* S6P5 in C2/c, #15, Va_S migration, path: the easiest: ML-r2SCAN on a learned potential's paths migration energy ΔE_m 0.89 eV